ML-HSE06 + SOC predicts that the SiGe (90.625% Ge)/SiGe (40.625% Ge) interface, (110) orientation, at the in-plane lattice constant of GaAs (remark: this method failed a lab check) has a hole barrier from the first layer into the second of 0.31 eV.
ML-HSE06 + SOC gives In0.375Al0.25Ga0.375As0.5Sb0.5/AlAs0.4375Sb0.5625 on InAs(110) (remark: this method failed a lab check) a hole barrier from the first layer into the second of 0.23 eV.